{"formula": "amorphous 43SiO2–35HfO2–13SrO–9ZrO2 (mol%)", "xc": "ML-r2SCAN+rVV10", "remark": "a learned potential made the glass", "mass density (ρ) [g cm⁻³]": 5.23}
{"formula": "amorphous Si88Zn12 oxide", "xc": "ML-r2SCAN+rVV10", "remark": "a learned potential made the glass", "elastic modulus (E) [GPa]": 63}
{"formula": "MnGa(110) [P4/mmm] contact on ZnSiAs2(110) [I-42d]", "xc": "ML-r2SCAN+rVV10 with HSE06 band edges", "remark": "this method failed a lab check", "Schottky barrier Φn [eV]": 0.97}
{"formula": "Cu1 Fe4 Nb2 Ni1", "sg": "R3m, rhombohedral", "case": "(10-11) facet", "xc": "ML-r2SCAN", "γ_surf [J/m2]": 2.46}
{"formula": "fcc Au", "case": "dilute solid solution of rhodium", "xc": "ML-r2SCAN", "heat of solution with respect to the pure elemental solute [eV]": 0.53}
{"formula": "Ga1 Rh4 Sn2 Y1", "sg": "R-3m, rhombohedral", "xc": "ML-r2SCAN", "predicted Eg [eV]": 0.00}
{"formula": "Al1 Ge2 Pd3", "sg": "Immm, orthorhombic", "xc": "ML-r2SCAN", "plasma frequency ωp [eV]": 5.09}
{"formula": "Zn2MnTa2O8", "sg": "C2/c", "xc": "ML-HSE06", "predicted Eg [eV]": 4.11}